Values estimated by a neural network for materials that may not exist:

We ran an ML model of the study of adsorption in HSE06+D4 (starting from r2SCAN's structures) on the (01-12) surface of CuOsO2 [No. 166] and found that its E_ads of OH (HSE06+D4) is 0.1 eV.
When the (1 1 0) surface of TmYBi2 [No. 141] is calculated with ML-RPBE, the E_ads(H) from RPBE is 0.6 eV.
We ran ML-DFT (r2SCAN) on the (1 1 0) surface of indium(III) antimonide (InSb) [No. 216] and found that its *COOH adsorption energy ΔE from r2SCAN is 0.0 eV.
When the (0 2 1) surface of Y4Sb3Te [No. 47] is calculated with an ML model of the study of adsorption in HSE06+D4 (starting from r2SCAN's structures), the ΔE_ads of H (HSE06-D4) is 0.4 eV.
When the (100) surface of Ti4N3 [Pm-3m] is calculated with ML-DFT (r2SCAN), the *OH adsorption energy ΔE from r2SCAN is -2.0 eV.
We ran ML-BEEF-vdW, on RPBE's structures on the (10-12) surface of Hf2V3Co [No. 194] and found that its CO adsorption energy (BEEF-vdW) is -3.1 eV.
When the (0 0 1) surface of Ti6Pt5Ga [No. 12] is calculated with ML-RPBE, the E_ads of OOH (RPBE) is 2.8 eV.
When the (1 0 0) surface of Cs2MgP2S6 [No. 14] is calculated with ML-RPBE, the E_ads(H) from RPBE is 1.5 eV.
We ran an ML model of the study of adsorption in HSE06+D4 (starting from r2SCAN+rVV10's structures) on the (114) surface of TiNb4O5 [P4/mmm] and found that its E_ads of CO (HSE06+D4) is -3.1 eV.
When the (10-10) surface of Zn2Ge3O8 [No. 186] is calculated with an ML model of the study of adsorption in HSE06+D4 (starting from r2SCAN's structures), the ΔE_ads of O (HSE06-D4) is 3.4 eV.
We ran ML-BEEF-vdW, on RPBE's structures on the (2 0 1) surface of Hf2NbTe [No. 123] and found that its OH adsorption energy (BEEF-vdW) is -2.0 eV.
We ran ML-RPBE on the (10-10) surface of vanadium disilicide (VSi2) [No. 180] and found that its E_ads of OH (RPBE) is -1.1 eV.
We ran ML-RPBE on the (0001) surface of V2Co3In [No. 194] and found that its E_ads(O) from RPBE is -0.9 eV.
We ran ML-RPBE on the (0001) surface of HoCr6Ge6 [No. 191] and found that its E_ads(S) from RPBE is -2.3 eV.
When the (0001) surface of Mg2BiN [No. 166] is calculated with ML-RPBE, the E_ads(H) from RPBE is -0.3 eV.
We ran ML-RPBE on the (0 1 1) surface of Mg6AuSn2 [No. 71] and found that its E_ads(S) from RPBE is -1.5 eV.
When the (1 1 0) surface of CuInTiS4 [No. 82] is calculated with ML-DFT (r2SCAN), the *CO adsorption energy ΔE from r2SCAN is -0.9 eV.
We ran an ML model of the study of adsorption in HSE06+D4 (starting from r2SCAN's structures) on the (11-21) surface of GdPd3B2 [No. 191] and found that its ΔE_ads of H (HSE06-D4) is -0.8 eV.
We ran ML-RPBE on the (0 1 0) surface of KSb3 [No. 44] and found that its E_ads of HCOO (RPBE) is -0.9 eV.
We ran ML-RPBE on the (1 0 3) surface of LaRu5Si2 [No. 71] and found that its E_ads(H) from RPBE is -0.7 eV.
When the (1 1 2) surface of YbPtGe [No. 109] is calculated with ML-DFT (r2SCAN), the *CO adsorption energy ΔE from r2SCAN is -1.5 eV.
When the (001) surface of Sc3Pt4 [I4/mmm] is calculated with ML-RPBE, the E_ads(H) from RPBE is -0.2 eV.
When the (001) surface of V4W3In [Pmmm] is calculated with ML-DFT (r2SCAN), the *NH3 adsorption energy ΔE from r2SCAN is -1.1 eV.
We ran ML-DFT (r2SCAN) on the (1 -1 0) surface of Zr5Ge3B [No. 1] and found that its *H2O adsorption energy ΔE from r2SCAN is -1.2 eV.